Estimates, from a fitted model

Each compound, then its ML-estimated volume per atom V₀ [Å^3]
Er5Zr3Ni16Bi12, 18.93
AlMgO4Tm, 10.75
Mg3Pb15I2, 30.7
Na2HYGe6O15, 12.37
PrNa2ClO4, 15.25
Ca2TiMoO6, 11.46
PNi2Al10, 15.56
FeCrPO4F, 11.53
ScEu2As, 30.0
MnVSe7F6, 20.2
Na6Zr2O7, 13.67
Ca3SiMo3O11, 12.20
Cs6InK3Sb4, 43.7
MnNiBrO6, 12.76
BH2O, 9.32
GdFeC4, 11.98
Rb5SnSb3, 42.0
copper fluorosilicate [No. 2], 11.63
BaGaAs, 28.9
Be3SiP6O20, 12.00
SrTa0.04Nb0.96F7, 13.63
EuV2Ir3, 16.45
NaBeC3HS8, 20.4
Rb4Sn2PO4F9, 16.93